Throughout this document, values are a machine-learned model's estimates of what the named functional would produce, not calculations or measurements. Some random noise has been added.

The entry for one oxygen atom in an interstitial position at the buried interface of YGe-covered SiGe (110) (remark: an idealized interface) records the estimated DFT-r2SCAN segregation energy (dopant energy at the best interface site minus that inside the semiconductor) as -3.06 eV.
If you need the complex binding energy (isolated defects minus complex) for neutral defects for a nearest-neighbor Cl<sub>i</sub>–Co<sub>Al</sub> pair in wurtzite AlN, estimated DFT-HSE06 gives about 2.71 eV.
We report the estimated r2SCAN+rVV10 relaxed work of separation (impurity left on the energetically preferred surface) for the NiAl (110)/YF3 (010) interface after the addition of 4.8 atoms of nitrogen per square nanometre (remark: this method failed a lab check: a work of adhesion's change between two substrates) as 0.58 J/m².
Going by estimated DFT-r2SCAN, the energy of segregation (dopant at the optimal interface site minus dopant in the semiconductor) for the cobalt interstitial at the Si (001) face beneath a layer of Zr0.6Tm0.4O1.54N0.17 (remark: an idealized interface; a learned potential made the glass) should be -2.1 eV.
The estimated DFT-r2SCAN prediction for the work of separation of a film of In (101) on La-ended La2SiO5 (010) with magnesium at 0.92 monolayer coverage at the interface (remark: not checked against measurements) is 1.2 J/m².
If estimated r2SCAN+rVV10 is used for the Ta (110)/BeO (11-20) stack with oxygen at a coverage of 0.62 ML between the layers (remark: this method failed a lab check: a work of adhesion's change between two substrates), the resulting work of adhesion (energy per area to part the interface into relaxed surfaces, leaving the impurity where the energy is lower) is about 1.2 J/m².
With the estimated DFT-r2SCAN functional, the segregation energy (minimum dopant energy over interface sites minus its energy within the semiconductor) for the HfRu/Si (110) interface with sulfur substituting for Si (remark: an idealized interface) works out to -2.5 eV.
The estimated DFT-HSE06 result for the binding energy (neutral pair from neutral constituents, positive = bound) of a defect pair of a vacancy on the magnesium sublattice and a phosphorus-on-magnesium substitution in magnesia (MgO) is about 5.7 eV.
Within the estimated DFT-HSE06 approximation, the Eb (energy released on pairing) for neutral pair from neutral constituents for the Cuᵢ–Bᵢ pair in zinc-blende gallium(III) antimonide (No. 216) takes the value 1.35 eV.
For the relaxed film-substrate work of separation for the Au (111)/AlF3 (01-12) boundary decorated with chlorine at 0.90 monolayer coverage (remark: not checked against measurements), the estimated DFT-r2SCAN value is 0.23 J/m².
For La on Ge's site next to La on Ge's site in zinc-blende SiGe (F-43m, an ordered alloy), the binding energy E$_{b}$ for neutral pair from neutral constituents (positive means attraction) expected from estimated DFT-HSE06 is 1.3 eV.
Estimated complex binding energy (positive if bound) for neutral pair from neutral constituents for the Nb_Ge–H_Si center in zinc-blende Si0.5Ge0.5 (ordered mixed crystal) (estimated DFT-HSE06): about 2.59 eV.
Based on estimated DFT-r2SCAN, the interface segregation energy (lowest-energy interface site minus semiconductor bulk site) for nitrogen at an interstitial site at the boundary between SiGe (001) and a film of Hf5Ge3 (Mn5Si3 type) (remark: an idealized interface) is estimated at -2.55 eV.
[estimated DFT-HSE06] The binding energy (energy released on pairing) for neutral pair from neutral constituents for the V_Al–Cr_Al pair in alpha-aluminium oxide (R-3c, #167) is about 3.01 eV.
